Machine-learning estimates, not calculations

Formula  Functional  Ideal work of separation (W_sep) [J/m²]
Fm-3m ScSb(100) on I4/mcm Hf2Si(211)  estimated r2SCAN+rVV10  1.94